# ML estimates (not first-principles results)

monoclinic Ba₆S₈Se₂Te₃ (space group P2₁/c), 300 K
functional: ML-r2SCAN+rVV10
phonon thermal conductivity κph in grains of size 100 nm: 0.77 W/mK

orthorhombic BiO₇Tm₃ (space group Cmcm), 300 K
functional: ML-DFT (r2SCAN)
phonon thermal conductivity κph in grains of size 100 nm: 1.85 W/mK

cubic IrSbZr (space group F-43m), 300 K
functional: ML-DFT (r2SCAN)
phonon thermal conductivity κph in grains of size 100 nm: 11.3 W/mK

Ca4Tb6Cd3Te14Se2 (space group P-1), at 300 K
functional: ML-r2SCAN+rVV10
phonon thermal conductivity κph in grains of size 100 nm: 0.90 W/mK

hexagonal Cl₆OZn₄ (space group P6₃mc), 300 K
functional: ML-r2SCAN+rVV10
phonon thermal conductivity κph in grains of size 100 nm: 0.93 W/mK

monoclinic Ca₄IrLiO₁₂RhRu (space group C2/m), 300 K
functional: ML-DFT (r2SCAN)
phonon thermal conductivity κph in grains of size 100 nm: 2.44 W/mK

monoclinic CoPS₂Se (space group C2/m), 300 K
functional: ML-r2SCAN+rVV10
phonon thermal conductivity κph in grains of size 100 nm: 5.0 W/mK

orthorhombic AsO₈Pr₂V (space group Pmna), 300 K
functional: ML-DFT (r2SCAN)
phonon thermal conductivity κph in grains of size 100 nm: 3.12 W/mK

orthorhombic O₈Pa₃Zn (space group Iba2), 300 K
functional: ML-r2SCAN+U
phonon thermal conductivity κph in grains of size 100 nm: 2.43 W/mK

orthorhombic GeO₄Zn₂ (space group Pnma), 300 K
functional: ML-DFT (r2SCAN)
phonon thermal conductivity κph in grains of size 100 nm: 5.2 W/mK

AgScSeS (space group R3m), at 300 K
functional: ML-DFT (r2SCAN)
phonon thermal conductivity κph in grains of size 100 nm: 1.14 W/mK

Bi4ZnO9 (space group P2/c), at 300 K
functional: ML-DFT (r2SCAN)
phonon thermal conductivity κph in grains of size 100 nm: 1.30 W/mK

orthorhombic NO₃Y₃ (space group Pnma), 300 K
functional: ML-DFT (r2SCAN)
phonon thermal conductivity κph in grains of size 100 nm: 4.6 W/mK

monoclinic O₄PbTe (space group P2₁/c), 300 K
functional: ML-DFT (r2SCAN)
phonon thermal conductivity κph in grains of size 100 nm: 1.74 W/mK

CaSeO4 (space group Cmce), at 300 K
functional: ML-DFT (r2SCAN)
phonon thermal conductivity κph in grains of size 100 nm: 3.10 W/mK

orthorhombic AgInO₄Pd (space group Imma), 300 K
functional: ML-r2SCAN+U
phonon thermal conductivity κph in grains of size 100 nm: 3.07 W/mK

monoclinic Ca₂MoNi₂O₁₀Rh₂ (space group P2/m), 300 K
functional: ML-DFT (r2SCAN)
phonon thermal conductivity κph in grains of size 100 nm: 4.6 W/mK

K2Si(IO3)6 (space group R-3), at 300 K
functional: ML-DFT (r2SCAN)
phonon thermal conductivity κph in grains of size 100 nm: 1.39 W/mK

orthorhombic KN₇P₄ (space group Pnma), 300 K
functional: ML-DFT (r2SCAN)
phonon thermal conductivity κph in grains of size 100 nm: 6.2 W/mK

orthorhombic P₂Rb₂Se₆ (space group Pbcn), 300 K
functional: ML-r2SCAN+rVV10
phonon thermal conductivity κph in grains of size 100 nm: 0.402 W/mK

monoclinic Ca₃CrF₁₀ (space group Cm), 300 K
functional: ML-DFT (r2SCAN)
phonon thermal conductivity κph in grains of size 100 nm: 1.39 W/mK

tetragonal CdMgO₃Zn (space group I-4), 300 K
functional: ML-DFT (r2SCAN)
phonon thermal conductivity κph in grains of size 100 nm: 6.5 W/mK

tetragonal CsO₂V (space group I-42d), 300 K
functional: ML-r2SCAN+U
phonon thermal conductivity κph in grains of size 100 nm: 2.56 W/mK

tetragonal GeLi₆O₈S (space group I4₁/amd), 300 K
functional: ML-DFT (r2SCAN)
phonon thermal conductivity κph in grains of size 100 nm: 2.54 W/mK

monoclinic BaS₄U (space group C2/m), 300 K
functional: ML-r2SCAN+rVV10
phonon thermal conductivity κph in grains of size 100 nm: 1.91 W/mK

Rb2AgAuCl6 (space group I4/mmm), at 300 K
functional: ML-r2SCAN+rVV10
phonon thermal conductivity κph in grains of size 100 nm: 0.48 W/mK

TaOCl3 (space group Pccm), at 300 K
functional: ML-r2SCAN+rVV10
phonon thermal conductivity κph in grains of size 100 nm: 2.76 W/mK

Ag2Al2OSe3 (space group C2), at 300 K
functional: ML-r2SCAN+rVV10
phonon thermal conductivity κph in grains of size 100 nm: 0.64 W/mK

triclinic Na₂O₇Se₂ (space group P-1), 300 K
functional: ML-DFT (r2SCAN)
phonon thermal conductivity κph in grains of size 100 nm: 0.92 W/mK

Lu3ZnMo3O11 (space group Iba2), at 300 K
functional: ML-r2SCAN+U
phonon thermal conductivity κph in grains of size 100 nm: 2.88 W/mK

PbGeSe4 (space group P-42c), at 300 K
functional: ML-r2SCAN+rVV10
phonon thermal conductivity κph in grains of size 100 nm: 0.54 W/mK

mariinskite (BeCr₂O₄), 300 K
functional: ML-r2SCAN+U
phonon thermal conductivity κph in grains of size 100 nm: 19.5 W/mK